Approximate values from a learned model for materials that may not exist (not simulated directly)

amorphous In80Nb12Sn8 oxide; ML-r2SCAN+rVV10 (remark: a learned potential made the glass); modulus of elasticity: 106 GPa
Ti<sub>6</sub>Al<sub>4</sub>Fe<sub>5</sub>Si<sub>8</sub> [P6<sub>3</sub>/mmc]; ML-r2SCAN; estimated band gap: 0.0 eV
Ge<sub>12</sub>Se<sub>81</sub>S<sub>7</sub> glass; ML-r2SCAN+rVV10 (remark: a learned potential made the glass); modulus of elasticity: 12 GPa
amorphous SiO<sub>2</sub>/HfO<sub>2</sub> gate stack with 75% Dy–25% Cs oxide dipole layer; ML-r2SCAN (remark: a learned potential made the glass; this method failed a lab check; the HfO2 is largely crystalline); ΔV<sub>th</sub>: -0.74 V